Output of a DFT surrogate for possibly hypothetical materials.

* Tl₂₁Cd₉K₁₄ (#189): ML-r2SCAN Poisson ratio 0.276
* Zn₂YGe₂ (#164): ML-r2SCAN E_ZPE 25.8 meV atom⁻¹
* SrCu3O3 (P1): ML-r2SCAN maximum on-site magnetic moment 0.53 μ_B
* MnSbAsO₆ (#163): ML-r2SCAN+U bulk modulus under hydrostatic loading 126 GPa
* ordered AgIn₀.₅Al₀.₅Se₂ (#82), evaluated at temperature T = 300 K: ML-r2SCAN+rVV10 constant-volume heat capacity 1.50 MJ/(m³ K)
* Cd13Hg6GeTe5Se15 (Cm): ML-r2SCAN+rVV10 magnetic moment per atom 0.000 μB/atom
* ordered In₂Te₀.₃₇₅Se₂.₆₂₅ (#8): ML-r2SCAN+rVV10 and r2SCAN valence-band Fröhlich constant 2.02
* Ta₂SnO₆ (#160): ML-r2SCAN summed IR intensity ΣI_IR 15983 km/mol
* barium tellurite (#160): ML-HSE06 index of refraction 1.90
* Hf2InB (P63/mmc): ML-r2SCAN fraction of daylight transmitted by a 10-nm-thick film 32.1 %
* AuCu₂Zn₇Y (#181): ML-r2SCAN D_calc 8.58 g/cm3
* beryllium perrhenate (#147): ML-r2SCAN+rVV10 DOS effective mass md* of the conduction band 7.4 m0
* ZnCo₅Sb (#123): ML-r2SCAN Fermi-level density of states 0.64 per eV per atom
* In₃Zn₂Sc₂ (#65): ML-r2SCAN (remark: probably metallic, and in good metals electrons carry most of the heat) minimal lattice thermal conductivity (k_min) 0.715 W m-1 K-1
* Hf2V3Co (R-3m): ML-r2SCAN R(650 nm) 66.1 %
* AuInCaTeS₂ (#63): ML-r2SCAN+rVV10 elastic stiffness C13 27 GPa
* Au₂Co₂Zr₇ (#65): ML-r2SCAN plasmonic quality factor −ε1/ε2 at 633 nm 0.11
* VAuO₃ClF (#143): ML-r2SCAN+rVV10 atomic volume 15.5 A^3/atom
* NiIn₂Cr₃Zn₃Sc₆O₂₃ (#2), V_{Cr}⁰, Cr-rich conditions: ML-r2SCAN+U change in net magnetisation -4.76 μ_B
* GaCoCrMg (#160): ML-r2SCAN absorption cross section per unit volume of a small sphere in water from 400 to 700 nm 12.5 μm²/μm³
* ZnGaMg₂ (#99): ML-r2SCAN lowest bulk plasmon energy 12.5 eV
* Nb₂Mg₄O₉ (#14): ML-r2SCAN highest longitudinal-optic (LO) polar mode frequency 848 1/cm
* rubidium tantalate (#167): ML-HSE06 normal-incidence reflectivity from ε∞ 0.118
* AlCe (#63): ML-r2SCAN R(650 nm) 57.0 %